Learned estimates of DFT results for known or invented materials (not calculations):

Calculations on a Hf5Al3N(10-10) contact on BeO(0001)A with ML-r2SCAN+rVV10 with HSE06 band edges (remark: this method failed a lab check) yield an n-type SBH of 4.42 eV.
Calculations on melt-quenched amorphous Te65In27As8 with ML-r2SCAN with HSE06's shift (remark: a learned potential made the glass; this method failed a lab check) yield an estimated optical band gap E_g from the Tauc plot of 0.82 eV.
Calculations on monolayer MoSe2 on ZrSiS with ML-r2SCAN+rVV10 yield an unrelaxed work of adhesion of 0.30 J/m².
With ML-r2SCAN meta-GGA, we obtain for the (31-1) surface of Cu3Mg3MnO8 (C2/m) an ionisation energy of 5.15 eV.
With ML-HSE06 hybrid DFT, we obtain for Si on N's site in SrCN2 (R-3m) (remark: further charges may be stable) an ε(0/1−) − E_v of 2.61 eV.
Calculations on triclinic CuO3Zr (P-1) with ML-r2SCAN meta-GGA yield a bulk elastic modulus of 151 GPa.
With ML-r2SCAN with HSE06 band edges, we obtain for an aluminum antisite on the cadmium site in tetragonal Al2CdTe4 (I-4) (remark: further charges may be stable) an ε(0/1−) − E_v of 2.26 eV.
Calculations on the (100) facet of monoclinic C20HfRb4Si15 (P2_1/c) with ML-r2SCAN meta-GGA yield a N2 adsorption energy (r2SCAN) of 0.51 eV.